Surrogate-model predictions

* trigonal MgCl2(0001)/tetragonal MgF2(101) stack: ML-r2SCAN+rVV10 ideal work of separation 0.18 J/m^2
* tetragonal CdGeAs2(100)/orthorhombic SrN6(001) stack: ML-r2SCAN+rVV10 ideal work of separation 0.65 J/m^2
* rhombohedral BiFeO3(11-20)/orthorhombic Bi2TeO5(100) stack: ML-r2SCAN+rVV10 ideal work of separation 0.75 J/m^2
* hexagonal NbN(10-11)/rhombohedral Ti5Al2C3(0001) stack: ML-r2SCAN+rVV10 ideal work of separation 3.9 J/m^2
* tetragonal Mo3B2(100)/cubic CsPbF3(110) stack: ML-r2SCAN+rVV10 (remark: this method failed a lab check: work of separation) ideal work of separation 1.18 J/m^2
* hexagonal Ti(0001)/trigonal SrZn2P2(0001) stack: ML-r2SCAN+rVV10 (remark: this method failed a lab check: work of separation) ideal work of separation 2.62 J/m^2
* hexagonal Ti2GaN(0001)/trigonal Ta2C(0001) stack: ML-r2SCAN+rVV10 ideal work of separation 5.82 J/m^2
* cubic Ra(100)/tetragonal AgTaF6(001) stack: ML-r2SCAN+rVV10 (remark: this method failed a lab check: work of separation) ideal work of separation 1.86 J/m^2
* cubic HgPo(100)/hexagonal Ti3SiC2(10-12) stack: ML-r2SCAN+rVV10 ideal work of separation 1.5 J/m^2
* cubic Pd(110)/cubic LuIr2(100) stack: ML-r2SCAN+rVV10 ideal work of separation 4.51 J/m^2
* Ga(010)/HfSi(111) (FeB structure) interface: ML-r2SCAN+rVV10 (remark: this method has passed no lab check, and failed one on pairs that react) ideal work of separation 2.26 J/m^2
* orthorhombic ZrGe(001)/SnSe(100) [Pnma] stack: ML-r2SCAN+rVV10 (remark: this method failed a lab check: work of separation) ideal work of separation 0.84 J/m^2